According to ML-r²SCAN, Be4CdS5 in P3m1 has a B0 of 85 GPa.
At the ML-r²SCAN+U level, Cu₈TaMo₃O₁₆ in P1̄ shows a B0 of 56 GPa.